Estimates, from a fitted model

Columns: ML-estimated heat conductivity [W m⁻¹ K⁻¹]; ML-estimated bulk modulus [GPa]; ML-estimated Debye temperature Θ_D [K]
Mn₂TiO₆ | 8.4 197 703
SrFe(GeO₃)₂ | 2.98 103 413
CaGa2As2 | 4.86 63 312
Ga₂SiO₅ | 6.5 147 603
YBiSi2O7 | 2.18 107 438
Na₂Dy₂Ti₃O₁₀ | 1.83 149 533
Sc₁₀Te₃ | 7.0 66 315
Al7InSb8 | 11.5 55 277